Rough figures, taken from calculations and perturbed at random

crystal, system, method, remark, result
Al2O3, "+3 state of diffusing In interstitials, θ-phase", approximate HSE06, "The r2SCAN search in the smaller supercell gave a path whose top lies 0.5 eV above this path's highest saddle in that same cell; In r2SCAN a form with the displaced host atom further from the guest, or the host further rearranged, lies up to 0.5 eV below the lowest compact form; The r2SCAN search in 100 sites also met a path whose top is at only about 0.8 eV", rate-limiting migration barrier (along [0 1 0]) 0.83 eV
In2O3, "-1 state of F atom at an interstitial site, bixbyite", approximate HSE06, -, migration barrier (in all three dimensions) 1.57 eV